glassy P$_{0.07}$S$_{0.93}$ was studied in ML-r2SCAN (remark: a learned potential made the glass), where its static dielectric constant equals 4.83.
glassy Zr$_{0.81}$La$_{0.1}$B$_{0.09}$O$_{1.91}$ was studied in ML-r2SCAN (remark: a learned potential made the glass), where its static dielectric constant equals 22.8.
glassy Hf$_{0.74}$Ba$_{0.26}$O$_{1.74}$ was studied in ML-r2SCAN (remark: a learned potential made the glass), where its static dielectric constant equals 16.7.
Within ML-r2SCAN, glassy hafnium lanthanum oxynitride (La/(Hf+La) = 0.24, N/(N+O) = 0.62) (remark: a learned potential made the glass) is found to have a static dielectric constant of 25.6.
glassy In$_{0.42}$Zn$_{0.36}$Hf$_{0.22}$O$_{1.43}$ was studied in ML-r2SCAN (remark: a learned potential made the glass), where its static dielectric constant equals 16.4.
Within ML-r2SCAN, amorphous Ti70N17Hf13 oxynitride with 59% N (remark: a learned potential made the glass) is found to have a static dielectric constant of 34.4.
Within ML-r2SCAN, glassy Ta$_{0.52}$Pb$_{0.36}$Ti$_{0.12}$O$_{1.9}$ (remark: a learned potential made the glass) is found to have a static dielectric constant of 21.7.
glassy In$_{0.04}$Se$_{0.96}$ was studied in ML-r2SCAN (remark: a learned potential made the glass), where its static dielectric constant equals 9.2.